{"compound": "tetragonal Ca8Mg30Li2O39", "space_group": "P4/mmm", "method": "ML-DFT (r2SCAN)", "modulus of rigidity (G) [GPa]": 114}
{"compound": "a-Sm0.9Al0.1O1.5/single-layer MoS2 interface", "method": "ML-r2SCAN with hybrid band edges", "remark": "a learned potential made the glass; this method failed a lab check; 4f levels left out", "conduction band offset (insulator relative to the semiconductor) [eV]": 3.34}
{"compound": "a-Ga0.9Mg0.1O1.45/InGaAs2 interface", "method": "ML-r2SCAN with hybrid band edges", "remark": "a learned potential made the glass; this method failed a lab check", "conduction band offset (insulator relative to the semiconductor) [eV]": 0.82}
{"compound": "hexagonal Ca4OCl6", "space_group": "P6_3mc", "method": "ML-DFT (r2SCAN)", "conduction-band effective mass [m_e]": 1.20}
{"compound": "amorphous Si–La–Ti–O (24.6 at.% Si, 8 at.% La, 2.1 at.% Ti and 65.3 at.% O)", "method": "ML-DFT (r2SCAN)", "remark": "a learned potential made the glass", "per-atom formation energy [eV/atom]": -3.12}
{"compound": "LaInO3/KTaO3 heterojunction grown on KNbO3(001)", "method": "an ML model of a dielectric-dependent hybrid+SOC", "remark": "this method failed a lab check", "valence band offset (first layer relative to the second layer) [eV]": 0.28}
{"compound": "rhombohedral Al7GaO12", "space_group": "R-3", "system": "Mg(Ga)", "method": "ML-r2SCAN with HSE06 band edges", "remark": "further charges may be stable", "ε(0/-) − Ev [eV]": 1.41}
{"compound": "hexagonal yttrium orthoscandate", "space_group": "P6_3/mmc", "method": "ML-hybrid DFT (HSE06)", "optical permittivity ε_opt": 3.73}
{"compound": "orthorhombic ScNiCsF6", "space_group": "Imma", "method": "ML-r2SCAN+U", "formation energy from the elements [eV/atom]": -3.41}
{"compound": "PrMg2 (100) [Fd-3m]/BP (111)A [F-43m] contact, coincidence cell 3", "method": "ML-r2SCAN+rVV10 with HSE06 band edges", "remark": "this method failed a lab check; 4f levels left out", "barrier height ΦBn [eV]": 0.97}
{"compound": "2L-Mn2SbTe2", "method": "ML-r2SCAN+rVV10", "remark": "this method failed a lab check", "ideal work of separation [J/m²]": 0.441}
{"compound": "amorphous Ta–Hf–Sr–O (15.7 at.% Ta, 13.8 at.% Hf, 1.9 at.% Sr and 68.7 at.% O)", "method": "ML-r2SCAN with HSE06's shift", "remark": "a learned potential made the glass; this method failed a lab check", "predicted optical band gap (Tauc) [eV]": 4.86}
{"compound": "tetragonal VCuLi2Se4", "space_group": "P-42m", "method": "ML-r2SCAN and PBEsol+U", "optical permittivity ε_opt": 5.22}
{"compound": "amorphous Sn–B–O–N (24.1 at.% Sn, 14.8 at.% B, 42.8 at.% O and 18.3 at.% N)", "method": "ML-r2SCAN+rVV10", "remark": "a learned potential made the glass", "energy of formation ΔEf [eV/atom]": -1.42}
{"compound": "Sn3Pt electrode on a-HfSiO4", "method": "ML-DFT (r2SCAN)", "remark": "a learned potential made the glass; this method failed a lab check", "effective work function [eV]": 4.48}
{"compound": "monolayer HfS2 on Ti3C2Cl2", "method": "ML-r2SCAN+rVV10", "unrelaxed work of separation W_sep [J/m²]": 0.24}
{"compound": "CuAlO2 (01-12) [R-3m]/IrF3 (10-14) [R-3c] heterostructure", "method": "ML-r2SCAN+rVV10 with HSE06 band edges", "valence band offset (film relative to the substrate) [eV]": -0.16}
{"compound": "Ru (10-10)/single-layer α-In2Se3 (tetrahedral In down)", "method": "ML-r2SCAN+rVV10 with HSE06 band edges", "remark": "this method failed a lab check", "barrier height ΦBn [eV]": 0.24}
{"compound": "tetragonal InKTe2", "space_group": "P-42m", "system": "at T = 300 K", "method": "ML-r2SCAN+rVV10", "lattice contribution to thermal conductivity in the isotopically pure limit [W/m-K]": 1.44}
{"compound": "amorphous As43In27Ge30", "method": "ML-r2SCAN+rVV10", "remark": "a learned potential made the glass", "energy of formation ΔEf [eV/atom]": -0.11}
{"compound": "amorphous GaGeTeS (atomic ratio Ga:Ge:Te:S = 6:56:10:28)", "method": "an ML model of a learned potential", "volumetric mass density [g cm⁻³]": 4.33}
{"compound": "Si3BH2Pd4Pt2", "space_group": "I4mm", "system": "Pt migration by the vacancy mechanism, path: the easiest", "method": "ML-r2SCAN on a learned potential's paths", "diffusion energy barrier [eV]": 2.08}
{"compound": "orthorhombic NdCs3Cl6", "space_group": "Pbcm", "method": "ML-r2SCAN+rVV10", "compression modulus [GPa]": 17.9}
{"compound": "monoclinic scandium orthotantalate", "space_group": "P2/c", "method": "ML-DFT (r2SCAN)", "static relative permittivity": 21.2}
{"compound": "amorphous Y–Al–Si–Mg–O (14.1 at.% Y, 10.2 at.% Al, 9.8 at.% Si, 5.1 at.% Mg and 60.9 at.% O)", "method": "ML-hybrid DFT (HSE06)", "remark": "a learned potential made the glass", "predicted Eg including tail states [eV]": 5.43}
{"compound": "RhGa on a diamond (001) substrate", "method": "ML-r2SCAN with HSE06 band edges", "remark": "this method failed a lab check", "barrier height ΦBn [eV]": 4.59}
{"compound": "BeCl2", "space_group": "Ibam", "system": "Se on Cl's site", "method": "ML-r2SCAN+rVV10 with HSE06 band edges", "remark": "further charges may be stable", "ε(0/-) − Ev [eV]": 3.82}
{"compound": "tetragonal BeHg2S3", "space_group": "P4_2/mmc", "method": "ML-r2SCAN+rVV10", "predicted band gap Eg [eV]": 0.80}
{"compound": "LaPt2 (110) [Fd-3m]/Na2Se (110) [Fm-3m] contact", "method": "ML-r2SCAN+rVV10 with HSE06 band edges", "remark": "this method failed a lab check", "barrier height ΦBn [eV]": 0.50}
{"compound": "trigonal W3Mo3AlTbN10", "space_group": "P-3m1", "method": "ML-DFT (r2SCAN)", "direction-averaged coefficient of linear thermal expansion (CLTE) at 300 K [ppm/K]": 4.5}
{"compound": "TiO2 (100) [P4_2/mnm]/Rb2O (100) [Fm-3m] heterostructure", "method": "ML-r2SCAN+rVV10 with HSE06 band edges", "valence band offset (film relative to the substrate) [eV]": -2.23}
{"compound": "rhombohedral Tl3NaCl4", "space_group": "R3m", "method": "ML-hybrid DFT (HSE06)", "optical permittivity ε_opt": 3.73}